* Si31Y6.8O42.3N19.9 glass: an ML model of a learned potential density 3.08 g/cm³
* TiN(100)–1L-GaS interface: ML-r2SCAN+rVV10 unrelaxed work of separation 0.70 J/m²